Crystal; Space group; Theory; Result
B2 O5 V2(110); #2; ML-r2SCAN+U; E_surf 0.9 J m-2
intermetallic Ba2In13Ag10; #36; ML-r²SCAN; ħω_p 3.3 eV